Predictions of a model fitted to DFT for known or invented materials (not calculations)

- AlZn2 [P-3m1, no. 164]: ML-DFT (PBEsol) resistivity ρ at 300 K 4.4 μΩ·cm
- P6_3/mmc rhodium monotelluride (10-11) on top of P6_3/mmc molybdenum diselenide (0001): ML-r²SCAN+rVV10 (remark: this method failed a lab check) work of separation W_sep 0.5 J m⁻²
- SrCdSiS4 [Ama2]: ML-r2SCAN meta-GGA electronic contribution to the dielectric constant 4.7
- amorphous Ga83Sb17 oxide: ML-r²SCAN with HSE06's shift (remark: a learned potential made the glass; this method failed a lab check) predicted optical band gap E_g from the Tauc plot 3.1 eV
- InMg8 [I4/mmm, no. 139]: ML-r2SCAN meta-GGA incompressibility 41 GPa
- C5H8ClNO3 [P212121], (001) surface: ML-r²SCAN+rVV10 surface energy 0.2 J m⁻²
- InSbSiSn [Pm, no. 6]: ML-r²SCAN+rVV10 predicted E_g 0.0 eV
- amorphous In23Te60Si17: ML-r²SCAN+rVV10 (remark: a learned potential made the glass) formation energy relative to the pure elements -0.2 eV/atom
- LaPd3 on an InAlAs2 (001) substrate: ML-r²SCAN with HSE06 band edges (remark: this method failed a lab check) Schottky barrier Φ_n 0.4 eV
- NiS6Ti3 [P-31c, no. 163], neutral Ni vacancy, μ_Ni at the Ni-rich limit: ML-r²SCAN+rVV10 ΔE_f 0.4 eV
- Ag26Se49Si10Te15 glass: ML-r²SCAN+rVV10 (remark: a learned potential made the glass) E-modulus 28 GPa
- ruthenium dioxide (110)/1L-PtS2 contact: ML-r²SCAN+rVV10 unrelaxed interfacial cleavage energy 0.4 J m⁻²
- Ba6Ge8SSe [P-1, no. 2]: ML-HSE06 hybrid DFT E_f -1.0 eV/atom
- As24CdMnP8Sn16Zn14 [P1, no. 1]: ML-r2SCAN meta-GGA incompressibility 64 GPa
- C10H14Cu2N4O8 [P-1, no. 2]: ML-HSE06 hybrid DFT predicted E_g 3.8 eV
- SiO2/HfO2 (amorphous, oxide dipole layer with Ge/V = 75/25): ML-r2SCAN meta-GGA (remark: a learned potential made the glass; this method failed a lab check; the HfO2 is largely crystalline) threshold-voltage change (ΔV_TH) -0.13 V
- LaPt2Ge [Cmcm], (131) surface: ML-RPBE RPBE adsorption energy of Cl -1.6 eV
- Ca6La4O15Y2 [C2/m, no. 12]: ML-r²SCANh E_f -3.5 eV/atom
- C35CsSi14Ta14 [P-6, no. 174]: ML-r2SCAN meta-GGA E_f -0.2 eV/atom
- CuEuSn2 [Cmcm, no. 63]: ML-r2SCAN meta-GGA predicted E_g 0.0 eV
- Zn0.6875Mg0.3125Se/GaAs0.8125P0.1875 heterojunction on a (110) GaAs substrate: ML-HSE06+SOC (remark: this method failed a lab check) CBO (GaAs0.8125P0.1875 relative to Zn0.6875Mg0.3125Se) -0.1 eV
- MgZnI4O12 [Imm2]: ML-HSE06 hybrid DFT (remark: without LO-TO splitting) ω_max(Γ) 858 cm-1
- Ga2O3-SnO2-HfO2 glass (37.9 mol% Ga2O3 and 19.3 mol% HfO2, balance SnO2): ML-r²SCAN+rVV10 (remark: a learned potential made the glass) formation energy relative to the pure elements -2.2 eV/atom
- Si3N4 [P-43m]: ML-r²SCAN, quasi-harmonic to first order mean linear thermal expansion coefficient at 300 K from r2SCAN 2 ×10⁻⁶ K⁻¹
- Ca2F2Se3Sn [Pnma, no. 62]: ML-r2SCAN meta-GGA predicted E_g 1.9 eV
- Mo8P5 on a c-BN (001) substrate: ML-r²SCAN with HSE06 band edges (remark: this method failed a lab check) Schottky barrier Φ_n 3.3 eV
- Hf5Si3 on a 3C-SiC (110) substrate: ML-r2SCAN meta-GGA interfacial energy 2.0 J m⁻²
- Fm-3m magnesium germanide (110)/P2_12_12_1 silver metasilicate (010) heterojunction, lattice match 2: ML-r²SCAN+rVV10 with HSE06 band edges VBO (Mg2Ge relative to Ag2SiO3) 1.6 eV
- Pm-3m KGeI3(100) on Fm-3m K2Te(111): ML-r²SCAN+rVV10 (remark: this method failed a lab check) work of separation W_sep 0.3 J m⁻²
- Fd-3m carbon (100) contacted by P6_3/mmc cobalt (10-11): ML-r²SCAN+rVV10 with HSE06 band edges (remark: this method failed a lab check) Schottky barrier Φ_n 4.4 eV
- platinum (001) in contact with sodium oxide (111): ML-r²SCAN+rVV10 with HSE06 band edges Schottky barrier Φ_n 2.6 eV
- scandium on a zinc oxide (0001) substrate: ML-r2SCAN meta-GGA interfacial energy -7.1 J m⁻²